crystal  space group  functional  E_form [eV atom⁻¹]
LiAl(SO4)2 (lithium aluminium sulfate)  C2/m, no. 12  ML-r2SCAN  -2.01
NiLa3B7  Cmcm, no. 63  ML-r2SCAN  -0.45
BaB2O4  R-3  ML-r²SCAN+rVV10  -2.91
In3Ir2PdZr2  Amm2, no. 38  ML-r2SCAN  -0.69
Sr4Ba3Ge4  Immm, no. 71  ML-r2SCAN  -0.62
C30H36Cl2N2O4  P-1, no. 2  ML-r²SCAN+rVV10  -0.18
In2Sr5Ge2  Cmce, no. 64  ML-r2SCAN  -0.56
NbZr6P5  Cmmm, no. 65  ML-r2SCAN  -1.31